# Neural-network predictions for materials that may not exist (not simulated directly)

When ordered Sc₅Se₃.₅S₃.₅ in Cmce is calculated with ML-r2SCAN meta-GGA, the energy of formation is -2.07 eV/atom.
When AlGa₂Ir₂NiHf₃ in Cm is calculated with ML-r2SCAN meta-GGA, the plasma frequency is 3.02 eV.
We ran ML-r2SCAN meta-GGA on CdAgLaP₂ in P3m1 and found that its mean electron mass is 0.56 m_e.
When the (121) surface of FeYO₃ in Pnma is calculated with ML-r2SCAN+U, the ionization energy is 5.98 eV.
When monolayer Sb2Te3 on Zn(10-10) is calculated with ML-r2SCAN+rVV10, the unrelaxed work of separation is 0.45 J/m².
When LuF₃ in Pnma is calculated with ML-r2SCAN and HSE06, the static permittivity is 9.9.
When CsNa2Cu3As2 in R-3m is calculated with ML-r2SCAN meta-GGA, the mean electron mass is 0.247 m_e.
When Hf₃Sn₄S₈ in P4₃32 is calculated with ML-r2SCAN+rVV10, the shear modulus is 19.2 GPa.